{"compound": "V6CN2", "space_group": "P42/mnm", "system": "(001) surface", "method": "ML-RPBE", "N adsorption energy (RPBE) [eV]": -1.92}
{"compound": "P63/mmc Ti2GaN(0001) on C2/m MnPS3(001)", "method": "ML-r²SCAN+rVV10 with HSE06 band edges", "remark": "this method failed a lab check", "Schottky barrier to the conduction band [eV]": 1.50}
{"compound": "Ga8Si10As42Te40 glass (at.%)", "method": "ML-HSE", "remark": "a learned potential made the glass", "predicted Eg excluding tail states [eV]": 1.53}
{"compound": "rhombohedral Ac2SnI2", "space_group": "R-3m", "method": "ML-r²SCAN+rVV10", "electron effective mass [m0]": 0.41}
{"compound": "amorphous AlLaO3 on monolayer MoS2", "method": "ML-r²SCAN with hybrid band edges", "remark": "a learned potential made the glass; this method failed a lab check", "electron barrier height [eV]": 3.42}
{"compound": "amorphous P8Se60Te32", "method": "ML-r²SCAN+rVV10", "remark": "a learned potential made the glass", "Young's modulus [GPa]": 15.4}
{"compound": "YAgO2", "space_group": "R-3m", "method": "ML-HSE", "predicted bandgap energy [eV]": 3.81}
{"compound": "1L-α-In2Se3 (tetrahedral In down)/Ag(111) interface", "method": "ML-r²SCAN+rVV10 with HSE06 band edges", "remark": "this method failed a lab check", "Schottky barrier to the conduction band [eV]": 0.17}
{"compound": "monoclinic Nb6PSeTe6", "space_group": "Pm", "method": "ML-r²SCAN", "K0 [GPa]": 58}
{"compound": "orthorhombic Ba4Ca6Co2O13", "space_group": "Pnma", "method": "ML-HSE", "predicted bandgap energy [eV]": 3.01}
{"compound": "cubic Cs3SbO3", "space_group": "I-43m", "method": "ML-r²SCAN", "high-frequency dielectric constant": 3.21}
{"compound": "I41/a CaWO4(001) on I4mm BaSrTi2O6(100) [perovskite (110)]", "method": "ML-r²SCAN+rVV10 with HSE06 band edges", "valence band offset (film relative to the substrate) [eV]": -1.17}